The following values are all machine-learning estimates of the named functional's results, rather than calculations or measurements. Some random noise has been added.

For the interface segregation energy for the Mo_i defect at an interface site in the VGe2 (CrSi2 type)/Si(110) stack (remark: an idealized interface), the ML-predicted r2SCAN value is about -2.2 eV.
In the ML-predicted r2SCAN description of the Hf_i defect in the interfacial region of Cd (hcp)/Si(111) (remark: an idealized interface), the segregation energy per atom (most stable interface position minus a position inside the semiconductor) is -1.5 eV.
The ML-predicted r2SCAN result for the segregation energy (dopant energy at the best interface site minus that inside the semiconductor) of Mg at a site normally held by Si at the plane of contact between Rh2Ge and SiGe(001) (remark: an idealized interface) is -2.2 eV.
Within ML-predicted r2SCAN, the dopant segregation energy for the Rh2Si (Co2Si type)/Si(110) interface with S on the Si sublattice (remark: an idealized interface) comes to about -1.7 eV.
Based on ML-predicted r2SCAN, the interface segregation energy (referenced to the dopant inside the semiconductor, negative if the best interface site attracts it) for In on a host lattice site at the interface between IrSn and Si(001) (remark: an idealized interface) is estimated at -1.6 eV.
Using ML-predicted r2SCAN, we find that the bulk-to-interface segregation energy for an extra Cr atom between lattice sites in the interfacial region of Mo3Si/Si(111) (remark: an idealized interface) is -1.3 eV.
Here the dopant segregation energy (best interface site relative to the semiconductor interior, negative if the interface is preferred) for an interstitial B atom located at the Si(111)/YGa boundary (remark: an idealized interface) is given by ML-predicted r2SCAN as -4.7 eV.
